formula & space group & functional & result \\
\hline
monoclinic AgMg$_{2}$BiTe$_{4}$ & #15 & ML-r2SCAN+rVV10 and PBEsol+U & electronic dielectric constant 14.9 \\
monoclinic CaCdSe$_{2}$ & #10 & ML-DFT-r2SCAN & r2SCAN high-frequency relative permittivity 5.92 \\